Estimated by a model fitted to DFT

compound  space group  case  theory  binding energy E_b for Fermi level at the host's own trapped hole's level (isolated defects minus complex) [eV]
HfO₂  #29  Na_Hf-S_O pair  estimated HSE06  3.31